# ML estimates

crystal  symmetry  system  theory  remark  result
vanadium oxide V2O5  Pnma  (001)-oriented surface  ML-r²SCAN+rVV10  -  ionisation energy 9.04 eV
thulium gallium oxide Tm2Ga4O9  C2/m  -  ML-r²SCAN  without LO-TO splitting  highest Γ-point phonon frequency 803 cm-1
Ge0.96875Si0.03125–Sn0.0625Si0.9375 heterointerface, pseudomorphic on Ge(001)  -  -  ML-HSE06 + spin-orbit coupling  this method failed a lab check  valence band lineup (Si0.03125Ge0.96875 measured from Si0.9375Sn0.0625) 0.43 eV
zirconium platinum tin silicide Zr2Pt2SnSi  Pm  v(Zr)  ML-r²SCAN with HSE06 band edges  further charges may be stable  ε(0/-) − E_v 0.48 eV
barium yttrium manganese sulfide BaY2MnS5  I4/mcm  -  ML-r²SCAN and PBEsol+U  -  high-frequency relative permittivity 7.30
monolayer PbI2 on NiTe2  -  -  ML-r²SCAN+rVV10 with HSE06 band edges  this method failed a lab check  n-type barrier height 0.36 eV
potassium lithium zirconium oxide K3LiZrO4  P2_1/m  (001)-oriented surface  ML-r²SCAN  -  ionisation energy 4.01 eV
Pm-3m BaZrO3(100) on R-3m CaCN2(01-12)  -  -  ML-r²SCAN+rVV10  this method failed a lab check  interfacial work of separation 1.08 J/m^2
K11In(PO4)4  P1  (001) surface  ML-r²SCAN  -  ionisation energy 3.53 eV
W  Pm-3n  dilute Zn solute  ML-r²SCAN  -  solution energy E_sol (elemental solute reference) 0.99 eV
single-layer GaSe/ZrSiS  -  -  ML-r²SCAN+rVV10 with HSE06 band edges  this method failed a lab check  n-type barrier height 1.49 eV
Zr6CoBi2P  Pnma  (103) surface  ML-r²SCAN  -  work function Φ 3.71 eV
Sr16Mg3Al3GaPd  F-43m  -  ML-r²SCAN  -  E_form -0.17 eV per atom
calcium zinc oxide Ca3ZnO4  Cm  (010)-oriented surface, from the bulk band edges  ML-r²SCAN  -  ionisation energy 4.28 eV
manganese zinc carbide Mn2ZnC  R3m  -  ML-r²SCAN  -  room-temperature resistivity 39.5 micro-ohm cm
Mg(0001) on YAlO3(100) (orthorhombic perovskite structure)  -  -  ML-r²SCAN+rVV10 with HSE06 band edges  -  n-type barrier height 2.41 eV